Pm-3m Ti3AlC(110)/R-3m Sb2Te3(0001); ML-r²SCAN+rVV10 with HSE06 band edges (remark: this method failed a lab check); n-SBH -0.1 eV
C2/m Ni3Sn4(100)/Pnma BaBr2(001); ML-r²SCAN+rVV10 with HSE06 band edges (remark: this method failed a lab check); n-SBH 1.9 eV